Properties predicted by machine learning for real and hypothetical materials.

formula; method; remark; result
amorphous Mg38Sb27Ag35; ML-r2SCAN+rVV10; a learned potential made the glass; formation energy relative to the pure elements -0.09 eV/atom
amorphous Ge46Hf41In13 oxide; ML-DFT (r2SCAN); a learned potential made the glass; low-frequency dielectric constant 12.6